FeNdOSe2 in C2/m, No. 12 by ML-r2SCAN -> modulus of rigidity 39.9 GPa
cobalt metavanadate in C2/m, No. 12, vanadium-site Sn, in the growth limit that most favours this defect by ML-r²SCAN with HSE06 band edges (remark: further charges may be stable) -> defect formation enthalpy with the Fermi energy at midgap 2.42 eV
monolayer WS2 on VN(100) by ML-r²SCAN+rVV10 -> work per unit area to rigidly separate the interface 0.57 J/m2
FeAs2 (001)/Ta3N5 (110) stack by ML-r²SCAN+rVV10 with HSE06 band edges -> valence band offset ΔE_v (positive if lower in the substrate) 1.17 eV
OsMo4Ca2O14 in P-3m1, No. 164 by ML-HSE06 -> estimated band-gap energy 1.40 eV
Rb2ZrTe3O12 in R-3m, Rb vacancy by ML-HSE06 (remark: further charges may be stable) -> trap level E_t − E_v (0/-) 0.56 eV
largely disordered TlZr/HfSiO4, with 7 O/nm² at the interface by ML-r2SCAN (remark: a learned potential made the glass) -> unrelaxed W_ad 2.45 J/m2
AlGaMgSe4 in I-4, No. 82 by ML-r²SCAN+rVV10 -> hole effective mass 1.35 m₀
glassy Ga–Al–La–O (24 at.% Ga, 12.8 at.% Al, 3.2 at.% La and 60 at.% O) by ML-r2SCAN (remark: a learned potential made the glass) -> estimated electronic band gap taking tail states into account 3.49 eV
glassy GeSiAsSe (atomic ratio Ge:Si:As:Se = 29:8:11:52) by ML-r²SCAN+D3 (remark: a learned potential made the glass) -> estimated electronic gap not counting tail states 1.60 eV
Al2O3 (0001) (corundum structure) with a Tl (0001) overlayer by ML-r²SCAN+rVV10 with HSE06 band edges -> n-type Schottky barrier 4.79 eV
Lu3GdS6 in P41212, No. 92, S hopping between interstitial positions, path: the easiest by ML-HSE06 on a learned potential's paths -> migration barrier 0.49 eV
Ru3Nb in Pm-3m, No. 221 by ML-HSE06 -> estimated band-gap energy 0.00 eV
NiScC in P-62m, No. 189 by ML-r2SCAN -> bare plasma frequency ω_pl 3.17 eV
LiTaO3 (10−10) (lithium niobate type) with an Os (0001) overlayer by ML-r²SCAN+rVV10 with HSE06 band edges -> n-type Schottky barrier 1.72 eV
In2P4Au2S9O4 in P42/m, No. 84 by ML-r²SCAN+rVV10 -> modulus of rigidity 9.7 GPa
amorphous Y44Si36Al14Ti6 oxynitride with 12% N by ML-HSE06 (remark: a learned potential made the glass) -> estimated electronic band gap taking tail states into account 4.19 eV
NaMn5TiP6O24 in P1, No. 1 by ML-r²SCAN+U -> hole effective mass 5.5 m₀
amorphous Zr81Al11Ti8 oxide by ML-r2SCAN (remark: a learned potential made the glass) -> static dielectric constant ε_0 22.5
W2C (101) (ζ-Fe2N type) with a CuZn (110) overlayer by ML-r²SCAN+rVV10 (remark: this method failed a lab check) -> W_sep 3.18 J/m2
Mg2TeO in R-3m, No. 166 by ML-r²SCAN+rVV10 -> Tr(κ_L)/3 of the isotopically pure material at 300 K (BTE, r2SCAN functional) 3.5 W m⁻¹ K⁻¹
NpCeSr2As4(100) in P2/m, No. 10 by ML-r²SCAN+rVV10 -> ionisation energy 3.90 eV
Ni5Mn6W(010) in Cmmm, No. 65 by ML-RPBE -> RPBE-calculated hydrogen adsorption energy ΔE_H* -0.51 eV
Ni3W2O9 in Pnma, (101) surface by ML-r2SCAN -> ionisation energy 6.50 eV